Estimates, from a fitted model

For each compound: ML-estimated thermal expansion coefficient [10⁻⁶/K]; ML-estimated volume per atom [Å³/atom]
Tc0.4S0.6O2 | 18 14.23
Ti2Ir17 | 6.8 14.19
CaIn2IrO6 | 9 12.13
Ge(SO3)2 | 18 14.21
W$_{2}$AlC | 7.4 12.84
C$_{4}$GeY$_{4}$ | 10 16.95
V$_{4}$Cu$_{9}$Cl$_{2}$S$_{18}$ | 13 20.3
InCeO$_{3}$ | 10 14.05
CsZr$_{2}$BiO$_{6}$ | 6.8 15.34
Ti3Si0.43Ge0.57C2 | 9 12.15
CoTe | 14 17.90
NaAgS | 27 20.1
Pt0.93Rh0.07 | 9 14.97
La2CuAsS5 | 13 21.6
Ga4TiO8 | 7.1 10.98
Fe$_{0.88}$Ti$_{1.12}$ | 10 13.82
Hf$_{0.4}$Ta$_{0.6}$C$_{0.94}$ | 7.0 11.54
PrV2Ge2C | 10 15.66
Fe$_{2}$H$_{0.0254}$C$_{0.1336}$N$_{0.721}$ | 17 9.82
cerium(IV) germanate | 5.9 12.67
Er$_{1.7}$Sc$_{0.3}$Sn$_{2}$O$_{7}$ | 8 12.38
EuSr2P2SO11 | 10 12.85
Ia-3 Sr0.1Ba2.9N2 | 17 27.3
NaSi3GaO8 | 10 12.93
EuGdO3 | 9 14.67
strontium hexafluorotitanate (Fm$\bar{3}$m) | -0.7 17.73
Sn$_{0.95}$Ge$_{0.05}$ | 15 29.4
Ni$_{0.27}$Zn$_{0.73}$O | 12 9.96
ordered Sn$_{0.5}$Ge$_{0.5}$F$_{3}$ | 21 13.99
Ti6AlGeC4 | 9 12.45
Ni$_{0.41}$Co$_{0.59}$Tb$_{2}$O$_{4}$ | 11 12.51
BaAg$_{0.3}$Na$_{0.7}$F$_{2.8}$O$_{0.1}$ | 24 16.17